Zr₂Mn₃Ru₃ [Pmmm] | ML-r2SCAN | spectral width of the indefinite-permittivity range: 0.000 eV
Pd₃Sb₄ [R3̄m] | ML-r2SCAN | spectral width of the indefinite-permittivity range: 0.000 eV
La₂PdN [R3̄m] | ML-r2SCAN | spectral width of the indefinite-permittivity range: 0.000 eV
Sc₆Co₉Cu₃Sn₂Ru₄ [P3m1] | ML-r2SCAN | spectral width of the indefinite-permittivity range: 0.000 eV
Ba4Se3Ag [P4/mmm] | ML-r2SCAN | spectral width of the indefinite-permittivity range: 0.003 eV
CaSZn₃ [Cmcm] | ML-r2SCAN | spectral width of the indefinite-permittivity range: 0.062 eV
V3Ta3Co4 [Amm2] | ML-r2SCAN | spectral width of the indefinite-permittivity range: 0.000 eV
La2Al3Sn3 [Pmmm] | ML-r2SCAN | spectral width of the indefinite-permittivity range: 0.000 eV
Mg₉Ga₄Ni₂Sn₆Au₃ [I4/mmm] | ML-r2SCAN | spectral width of the indefinite-permittivity range: 0.000 eV
Y₂NbRu₅Si₂ [P4/mbm] | ML-r2SCAN | spectral width of the indefinite-permittivity range: 0.000 eV
SrY₂Mg [P4/mmm] | ML-r2SCAN | spectral width of the indefinite-permittivity range: 0.000 eV
Eu₂Y₂Mg₂V₁₃Pd₅ [Amm2] | ML-r2SCAN | spectral width of the indefinite-permittivity range: 0.000 eV
RbMo4Sb8 [I4/m] | ML-r2SCAN+U | spectral width of the indefinite-permittivity range: 0.001 eV
UCo₂Si₂ [I4/mmm] | ML-r2SCAN | spectral width of the indefinite-permittivity range: 0.000 eV
ScNiSb [C2/m] | ML-r2SCAN | spectral width of the indefinite-permittivity range: 0.000 eV
V₃Ir [Pmm2] | ML-r2SCAN | spectral width of the indefinite-permittivity range: 0.000 eV
CaZrRh [P4/nmm] | ML-r2SCAN | spectral width of the indefinite-permittivity range: 0.000 eV
Mg₂ZnGa₁₉Pd₂ [Immm] | ML-r2SCAN | spectral width of the indefinite-permittivity range: 0.000 eV
TaPd₄Au₃ [C2/m] | ML-r2SCAN | spectral width of the indefinite-permittivity range: 0.000 eV
Sr₂ZrTiPd₂ [Ibam] | ML-r2SCAN | spectral width of the indefinite-permittivity range: 0.000 eV
La₅Y₁₀S₁₈ [P2₁/c] | ML-r2SCAN+rVV10 | spectral width of the indefinite-permittivity range: 0.001 eV
Ho6In2SnAu6 [P42/mnm] | ML-r2SCAN | spectral width of the indefinite-permittivity range: 0.000 eV
MgNiSn₄ [I4/mcm] | ML-r2SCAN | spectral width of the indefinite-permittivity range: 0.000 eV
MnGa2Si3 [Cm] | ML-r2SCAN | spectral width of the indefinite-permittivity range: 0.000 eV
SrLa₂Te₃ [P3̄m1] | ML-r2SCAN+rVV10 | spectral width of the indefinite-permittivity range: 0.391 eV
MnHfSb₂ [R3̄m] | ML-r2SCAN | spectral width of the indefinite-permittivity range: 0.000 eV
La6Tb2GaCo9Ru5 [P6/mmm] | ML-r2SCAN | spectral width of the indefinite-permittivity range: 0.000 eV
Sr3In8Sn3 [Immm] | ML-r2SCAN+rVV10 | spectral width of the indefinite-permittivity range: 0.000 eV
Mg2Rh3S [P-3m1] | ML-r2SCAN | spectral width of the indefinite-permittivity range: 0.000 eV
Ba₄CaAl₅Sn [P6̄m2] | ML-r2SCAN | spectral width of the indefinite-permittivity range: 0.000 eV
Ca₂Ir₁₂P₇ [P6̄] | ML-r2SCAN | spectral width of the indefinite-permittivity range: 0.000 eV
Zn6In8Ga4Ag15 [C2/m] | ML-r2SCAN | spectral width of the indefinite-permittivity range: 0.000 eV